Neural-network predictions for possibly hypothetical materials (not calculations)

When CaGdTl2 (Fm-3m) is calculated with ML-HSE06, the predicted band gap is 0.00 eV.
When C6H8Cl3SO (P2_1/c) is calculated with ML-HSE06, the predicted band gap is 4.09 eV.